Crystal; Space group; Method; low-frequency dielectric constant
Ba3SnO5; I4/mcm; ML-r2SCAN0; 23
monoclinic BaFe₂O₄ (barium monoferrite); Cm, #8; ML-r2SCAN+rVV10; 13
Sr3CoMnO6; R-3c; ML-r2SCAN+U and HSE06; 13
triclinic Co₂FeO₁₂Se₂V₂; P-1, #2; ML-r2SCAN+U and HSE06; 10